Hf2Ir3Si (hafnium iridium silicide) (R-3m) | ML-r2SCAN meta-GGA | bulk-to-shear modulus ratio: 2.1
ZnFe4SiB2Mo (P4/nmm) | ML-r2SCAN meta-GGA | bulk-to-shear modulus ratio: 1.9
TiPdPtZn (I-4m2) | ML-r2SCAN meta-GGA | bulk-to-shear modulus ratio: 2.8
La3Al16Fe3 intermetallic (Cm) | ML-r2SCAN meta-GGA | bulk-to-shear modulus ratio: 1.3
V4Ru5In intermetallic (P4/mmm) | ML-r2SCAN meta-GGA | bulk-to-shear modulus ratio: 2.4
InAg4Ni intermetallic (Cmmm) | ML-r2SCAN meta-GGA | bulk-to-shear modulus ratio: 3.6
BaIr2Si2 (P21/c) | ML-r2SCAN meta-GGA | bulk-to-shear modulus ratio: 2.5
Ta3V6Ga2GeO27 (Pm) | ML-r2SCAN meta-GGA | bulk-to-shear modulus ratio: 1.7
LiUO2(PO4) (lithium uranyl phosphate) (P-1) | ML-r2SCAN meta-GGA | bulk-to-shear modulus ratio: 2.0
AgBSe2 (P-1) | ML-r²SCAN+rVV10 | bulk-to-shear modulus ratio: 2.1
TiCoSeIn (F-43m) | ML-r2SCAN meta-GGA | bulk-to-shear modulus ratio: 2.6
Cr3AuPdNiZr3 (Cm) | ML-r2SCAN meta-GGA | bulk-to-shear modulus ratio: 2.0
ZrSn2O6 (zirconium tin oxide) (R-3m) | ML-r2SCAN meta-GGA | bulk-to-shear modulus ratio: 2.0
LaScO3 (lanthanum scandate) (P6_3/mmc) | ML-r2SCAN meta-GGA | bulk-to-shear modulus ratio: 2.2
Ba3Sc6Nb6Ni6O26 (Pm) | ML-r²SCAN+U | bulk-to-shear modulus ratio: 2.0
Ni8Si2Sb (C2/m) | ML-r2SCAN meta-GGA | bulk-to-shear modulus ratio: 3.2
RaTeO4 (Pbcn) | ML-r2SCAN meta-GGA | bulk-to-shear modulus ratio: 2.8
Dy2ZrN3 (dysprosium zirconium nitride) (P-3m1) | ML-r2SCAN meta-GGA | bulk-to-shear modulus ratio: 1.4
MgBe2HgTe4 (magnesium beryllium mercury telluride) (I-4) | ML-r²SCAN+rVV10 | bulk-to-shear modulus ratio: 2.1
MgRh2Sn5 (Immm) | ML-r2SCAN meta-GGA | bulk-to-shear modulus ratio: 3.6
RuTa2Ga3 intermetallic (P4/mmm) | ML-r2SCAN meta-GGA | bulk-to-shear modulus ratio: 2.5
Ir3ZnB2 (iridium zinc boride) (Pmma) | ML-r2SCAN meta-GGA | bulk-to-shear modulus ratio: 2.6
N3V2Cu (P4/mmm) | ML-r2SCAN meta-GGA | bulk-to-shear modulus ratio: 2.0
LaPt2SnGa intermetallic (Imm2) | ML-r2SCAN meta-GGA | bulk-to-shear modulus ratio: 4.6